Estimates from a network trained on simulations for known or invented materials.

- Rb₂PdEuBi₂ (P4̄m2): ML-r2SCAN+rVV10 ΔE_f -0.61 eV atom⁻¹